Estimated by a model fitted to DFT

According to estimated HSE06, mobile interstitial Re with charge +1 in In0.5Ga0.5As, with In and Ga in alternate (001) planes (the real alloy is mostly random) has an energy barrier for diffusion (excluding formation) of 0.91 eV. At the ML-estimated HSE06 level, zirconium migration by the interstitial mechanism in ZnTe (F-43m) (zinc-blende, charge +1) shows a migration barrier of 1.69 eV. According to estimated r2SCAN, Pt in interstitial configuration [+2] in YOF (rhombohedral) has a hopping barrier for long-range diffusion of 2.08 eV. According to ML-r²SCAN, migration of the vanadium interstitial in bixbyite O3Y2 (Ia-3) (q=+5) has a migration barrier of 1.84 eV. According to ML-estimated r2SCAN, migration of interstitial Ta in SiC (P63mc) (4H, charge +3) has a hopping barrier for long-range diffusion of 2.2 eV. At the surrogate r2SCAN level, migration of interstitial Al in InP (F-43m) (zinc-blende, charge +1) shows a long-range migration barrier of 1.25 eV. According to estimated r2SCAN, vacancy-mediated S diffusion in NiSi (Pnma) (orthorhombic, on Si's site, paired with a vacancy of Si) has a hopping barrier for long-range diffusion of 1.49 eV. According to ML-predicted HSE06, Br atom at an interstitial site with charge -1 in zinc-blende GaSb has a hopping barrier for long-range diffusion of 1.03 eV.